Estimated by a model fitted to DFT

{"compound": "ZrSiO4", "space_group": "I41/amd", "system": "C substituting O and migrating via a O vacancy in the 0 charge state, zircon-type", "method": "ML-estimated r2SCAN", "hopping barrier for long-range diffusion [eV]": 2.22}
{"compound": "HfO2", "space_group": "Pca21", "system": "interstitial O atom immediately neighbouring Lu substituting for Hf", "method": "ML-estimated HSE06", "remark": "shallow levels aren't counted", "transition level above valence band (-1/-3) [eV]": 2.47}
{"compound": "silicon", "system": "single C interstitial and Cl at an interstitial site on neighbouring sites", "method": "ML-estimated HSE06", "binding energy associated with C_i(-1) + Cl_i(+1) → C_i–Cl_i(0) [eV]": 2.15}
{"compound": "anatase TiO2", "system": "single Si atom replacing Ti as a nearest neighbour of Te at a site normally held by O", "method": "ML-estimated HSE06", "reaction energy gain for Si_Ti(0) + Te_O(+4) → Si_Ti–Te_O(+4) [eV]": 1.14}
{"compound": "cubic GaAs", "system": "Ga in place of one As atom paired with La substituting for Ga", "method": "estimated HSE06", "remark": "shallow levels aren't counted", "ε(-1/-2) − E_V [eV]": 0.91}
{"compound": "monoclinic ZrO2", "system": "Ba_Zr-Ga_Zr pair", "method": "estimated HSE06", "remark": "shallow levels aren't counted", "(-1/-3) level measured from the valence band maximum [eV]": 2.21}
{"compound": "SiC", "system": "Fe(i) [+3], 4H", "method": "estimated r2SCAN", "migration barrier [eV]": 2.79}
{"compound": "β-Ga2O3", "space_group": "C2/m", "system": "1NN complex of F at a site normally held by O with an extra Ga atom between lattice sites", "method": "ML-predicted HSE06", "remark": "shallow levels aren't counted", "+4/+2 thermodynamic level below the CBM [eV]": 1.14}